# Properties predicted by machine learning for known or invented materials (not first-principles results)

[ML-r²SCAN+rVV10 with HSE06 band edges] Pnma Ni3B(011) on F-43m ZnS(111)B, fit 3 (remark: this method failed a lab check): electron barrier = 1.69 eV
[ML-r²SCAN+rVV10] triclinic Ti7Bi2C3O24 (space group P1) (remark: without LO-TO splitting): highest zone-center phonon frequency = 1653 cm-1
[ML-r²SCAN+rVV10] tetragonal MnSn4 (space group I4/mmm), (0 0 1) surface plane: work function = 4.39 eV
[an ML model of a learned potential] amorphous As41Si7Se33Te19: density = 4.39 g/cm³
[ML-DD-RSH-CAM] triclinic Y2W2O9 (space group P-1), interstitial H (remark: further charges may be stable): transition level above valence band (0/-1) = 5.30 eV
[ML-r²SCAN+rVV10] RuAl(111) (Pm-3m)/LaCuO2(01-12) (R-3m) stack (remark: this method failed a lab check): work of separation = 1.92 J/m²
[ML-r²SCAN+rVV10] FeNi(001) (P4/mmm)/MnAs(10-11) (P6_3/mmc) stack (remark: this method failed a lab check): work of separation = 3.04 J/m²
[ML-r²SCAN+rVV10 with HSE06 band edges] monoclinic Rb4Ge(P2S6)2 (space group C2/c), Y-on-Rb substitution, at the chemical potential limit most favorable to the defect (remark: further charges may be stable): formation energy with Fermi level in mid gap = 2.32 eV
[ML-DFT-r2SCAN] tetragonal Pt4S (space group P-42_1c), (1 1 0) surface plane: adsorption energy of OH by r2SCAN = 0.27 eV
[ML-DFT-r2SCAN] Ca2TiAl13Pt7Au4 (space group R-3m): plasma frequency = 3.66 eV
[ML-r²SCAN+rVV10] amorphous Ta52Ti21Te21Nb6 oxide (remark: a learned potential made the glass): density = 6.29 g/cm³
[ML-DFT-r2SCAN] Ho3Zr9Ta2Mo3Ir6 (space group C2/m): shear modulus = 64 GPa
[ML-r²SCAN+rVV10 with HSE06 band edges] SrF2(110) (Fm-3m)/Ca4As2O(001) (I4/mmm): valence offset (film less substrate) = -6.42 eV
[ML-DFT-r2SCAN] Cu with Sn in solid solution (450 K): free energy of segregation to grain boundaries = -0.63 eV
[ML-DFT-r2SCAN] monoclinic Sr4Sn5Si4O22 (space group C2/m): electronic permittivity = 3.14
[ML-r²SCAN+rVV10] monoclinic Sr2CuInO4 (space group P2_1/c): shear modulus = 38.0 GPa